Machine-learning estimates, not calculations

With estimated HSE06, we obtain for interstitial C and one S atom in place of a host N atom side by side in wurtzite GaN [P63mc] a fixed-charge binding energy (q = +2) of -0.95 eV.
Calculations on the +3 state of interstitial W atoms in HfO2 [Pca21] (polar orthorhombic) with estimated r2SCAN yield an activation energy for migration of 2.97 eV.
With ML-estimated HSE06, we obtain for a nearest-neighbor pair of an extra, interstitial chromium atom and lanthanum at a tin site in litharge-type SnO a binding energy (positive if they attract) (La_Sn(-1) + Cr_i(+2) → La_Sn–Cr_i(+1)) of 1 eV.
With surrogate HSE06, we obtain for Mg replacing a Zr atom beside Ca substituting for Zr in baddeleyite (ZrO2) a reaction energy gain for Ca_Zr(-2) + Mg_Zr(-2) → Ca_Zr–Mg_Zr(-4) of -0.58 eV.
With ML-predicted HSE06, we obtain for a single Re atom replacing Zn with a single Al atom replacing In as its nearest neighbour in InGaZnO4 [P2/m] (an ordered alloy) (remark: shallow levels aren't counted) a +4/+3 ionization level above the VBM of 0.97 eV.
Calculations on N_C bound to a nearest-neighbour C vacancy, q = -2 in 4H-SiC with estimated r2SCAN yield a kinetic barrier to long-range diffusion of 3.69 eV.
With ML-HSE06, we obtain for substitutional Be on the Si site with an empty N lattice site as its nearest neighbour in β-Si3N4 [P63/m] a binding energy in the neutral charge state of 4.9 eV.
With ML-estimated HSE06, we obtain for a nearest-neighbor pair of a Li_i interstitial and an extra, interstitial Cl atom in diamond cubic Si [Fd-3m] (remark: shallow levels aren't counted) a transition level above valence band (+1/0) of 0.82 eV.
With ML-HSE06, we obtain for Sb_i in charge state +3 in BeO (wurtzite) a hopping barrier for long-range diffusion of 2.46 eV.
With estimated HSE06, we obtain for O on C's site next to interstitial Fe in C [Fd-3m] a complex binding energy for total charge -1 of 4.92 eV.
With estimated r2SCAN, we obtain for N interstitial, q = +3 in CaF2 (fluorite-type) a kinetic barrier to long-range diffusion of 0.85 eV.
With surrogate HSE06, we obtain for Zr on the B sublattice with one Sr atom in place of a host B atom as its nearest neighbour in c-BN an association energy for Sr_B(-1) + Zr_B(-1) → Sr_B–Zr_B(-2) of 0.46 eV.
Calculations on a complex of oxygen at a phosphorus site and a Zr_In substitution in zinc-blende InP [F-43m] with ML-predicted HSE06 (remark: shallow levels aren't counted) yield a transition level below conduction band (+1/0) of 0.38 eV.
With ML-estimated HSE06, we obtain for a nearest-neighbor pair of a Ni atom at an interstitial site and an Ag_Al substitution in wurtzite AlN (remark: shallow levels aren't counted) a transition level above valence band (+2/+1) of 0.15 eV.
With estimated HSE06, we obtain for a missing oxygen atom beside a strontium atom occupying a silicon site in low quartz (SiO2) an equilibrium binding energy at mid-gap of 3.57 eV.
With ML-estimated HSE06, we obtain for a complex of a S atom occupying an O site and Zr in place of one Zn atom in wurtzite ZnO a binding energy (positive if they attract) (S_O(0) + Zr_Zn(+2) → S_O–Zr_Zn(+2)) of -0.23 eV.
With estimated HSE06, we obtain for an extra, interstitial Na atom beside F on the S site in molybdenite (MoS2) [P63/mmc] a binding energy of the 0 complex of 0.73 eV.
With ML-predicted r2SCAN, we obtain for Ti interstitial in charge state +2 in zinc-blende BAs a migration energy of 2.55 eV.
With ML-estimated r2SCAN, we obtain for molybdenum migration by the interstitial mechanism in HfSiO4 [I41/amd] (zircon-type, charge +6) a kinetic barrier to long-range diffusion of 1.43 eV.
Calculations on a complex of B in place of one La atom and Cl substituting for O in hexagonal La2O3 [P-3m1] with surrogate HSE06 (remark: shallow levels aren't counted) yield a transition level above valence band (+1/-1) of 4.51 eV.
Calculations on La on Al moving with a neighbouring V_Al with charge -3 in AlAs [F-43m] (zinc-blende) with ML-predicted HSE06 yield a long-range migration barrier of 2.35 eV.
With ML-predicted r2SCAN, we obtain for the +2 state of the S interstitial in LaAlO3 [R-3c] (rhombohedral) a migration enthalpy of 1.45 eV.
Calculations on the Si-on-As substitution in the first coordination shell of the Mo_Ga substitutional defect in zinc-blende GaAs [F-43m] with ML-predicted HSE06 yield a binding energy (Fermi level at mid-gap) of 0.57 eV.
Calculations on Ga substituting for Hf paired with Si replacing an O atom in HfZrO4 [Pc] (an ordered alloy) with ML-predicted HSE06 (remark: shallow levels aren't counted) yield a thermodynamic charge transition level (+1/-1) from the valence band of 3.4 eV.
With estimated HSE06, we obtain for Fe on Al's site next to N on O's site in alpha-Al2O3 [R-3c] (remark: shallow levels aren't counted) a thermodynamic +2/+1 level above the valence band of 1.15 eV.
With surrogate r2SCAN, we obtain for Cd_Sn + V_Sn complex in charge state -6 in SnO2 [P42/mnm] (rutile) a migration barrier of 2.22 eV.
Calculations on substitutional Ge on the Ti site with the Re_Sr substitutional defect as its nearest neighbour in tetragonal SrTiO3 with surrogate HSE06 (remark: shallow levels aren't counted) yield a location of ε(+3/+2) above the valence band edge of 1.85 eV.
With ML-HSE06, we obtain for substitutional As on the Te sublattice diffusing with a Te vacancy carrying total charge -1 in ZnTe [F-43m] (zinc-blende) a hopping barrier for long-range diffusion of 2.09 eV.
Calculations on I on P's site next to a vacancy of P in zinc-blende GaP with surrogate HSE06 (remark: shallow levels aren't counted) yield a transition level for +3/+1 relative to the VBM of 0.45 eV.
Calculations on C on W's site next to C on W's site in 2H-WS2 with estimated HSE06 (remark: shallow levels aren't counted) yield a ε(-1/-2) above the valence band maximum of 0.71 eV.
Calculations on S substituting for Se next to substitutional Y on the Zn site in zinc-blende ZnSe [F-43m] with ML-HSE06 yield a charge-neutral pair binding energy of 0.14 eV.
Calculations on diffusion of interstitial vanadium in Al₅O₁₂Y₃ [Ia3̄d] (garnet, q = 0) with ML-estimated r²SCAN yield a migration barrier of 0.77 eV.